Surrogate-model predictions

compound & functional & remark & work of separation W$_{sep}$ [J/m^2] \\
\hline
Fm-3m HfC(100) on I4/m Ga2Te5(101) & surrogate r2SCAN+rVV10 & this method failed a lab check: work of separation & 0.9 \\
P6/mmm LaGa$_{2}$(0001)/P6$_{3}$mc CdSe(11$\bar{2}$0) interface & surrogate r2SCAN+rVV10 & this method failed a lab check: work of separation & 1.8 \\
R-3m Sb(01-15) on P4/mmm TiAl(101) & surrogate r2SCAN+rVV10 & - & 1.7 \\
C2 Ni$_{5}$Ge$_{3}$(100)/Im$\bar{3}$m Ta(100) interface & surrogate r2SCAN+rVV10 & - & 5.1 \\
I4/mmm ZrH$_{2}$(112)/P3$_{1}$21 IrGe$_{4}$(10$\bar{1}$1) interface & surrogate r2SCAN+rVV10 & - & 1.9 \\
P6$_{3}$/mmc Cr$_{2}$AlC(0001)/Fd$\bar{3}$m YPt$_{2}$(111) interface & surrogate r2SCAN+rVV10 & - & 4.5 \\
P2$_{1}$3 CoSi(111)/P$\bar{3}$m1 CaMg$_{2}$Sb$_{2}$(0001) interface & surrogate r2SCAN+rVV10 & this method failed a lab check: work of separation & 1.9 \\
Pm$\bar{3}$m ScPt$_{3}$(111)/P6$_{3}$/mmc MgMoN$_{2}$(0001) interface & surrogate r2SCAN+rVV10 & this method failed a lab check: work of separation & 3.2 \\
C-terminated antiperovskite-type Ti$_{3}$AlC(111) with a CuPd(110) overlayer & surrogate r2SCAN+rVV10 & this method has passed no lab check, and failed one on pairs that react & 3.8 \\
C2/m Pt$_{3}$Si(110)/P6$_{3}$/mmc Dy(0001) interface & surrogate r2SCAN+rVV10 & - & 4.3 \\
Fd$\bar{3}$m C(111)/Pnma YF$_{3}$(010) interface & surrogate r2SCAN+rVV10 & - & 0.3 \\
R-3m Bi4Se3(0001) on P6/mmm TaB2(10-11) & surrogate r2SCAN+rVV10 & - & 0.8 \\
P6/mmm YbSi2(10-11) on F-43m BeTe(110) & surrogate r2SCAN+rVV10 & this method failed a lab check: work of separation & 1 \\
Ibam SiS2(110) on Pm-3m K3OI(100) & surrogate r2SCAN+rVV10 & - & 0.4 \\
P6$_{3}$/mmc InSe(0001)/I4/mmm Th$_{2}$N$_{2}$Te(101) interface & surrogate r2SCAN+rVV10 & - & 0.5 \\
Pnma Pd$_{3}$B(001)/Fm$\bar{3}$m TiN(100) interface & surrogate r2SCAN+rVV10 & - & 2 \\
Fm$\bar{3}$m Al(111)/Pm$\bar{3}$m CoGa(110) interface & surrogate r2SCAN+rVV10 & - & 2.7 \\
Pm$\bar{3}$m YPt$_{3}$(100)/Fm$\bar{3}$m CsF(110) interface & surrogate r2SCAN+rVV10 & this method failed a lab check: work of separation & 1 \\
C2/m Nb2Se(100) on C2/c GdNbO4(110) & surrogate r2SCAN+rVV10 & this method failed a lab check: work of separation & 1.2 \\
P$\bar{3}$1m InSiTe$_{3}$(0001)/R$\bar{3}$m Tl$_{2}$O(0001) interface & surrogate r2SCAN+rVV10 & - & 0.3 \\
P6$_{3}$/mmc InSe(0001)/R$\bar{3}$m RbSmS$_{2}$(0001) interface & surrogate r2SCAN+rVV10 & - & 0.2 \\
Fm-3m Cu(100) on I4/mmm VNi3(101) & surrogate r2SCAN+rVV10 & - & 4.1 \\
Fm$\bar{3}$m LaS(100)/P6$_{3}$/mmc Cr$_{2}$AlC(0001) interface & surrogate r2SCAN+rVV10 & - & 2.1 \\
Fm$\bar{3}$m Al(110)/Fm$\bar{3}$m CaS(100) interface & surrogate r2SCAN+rVV10 & this method failed a lab check: work of separation & 0.6 \\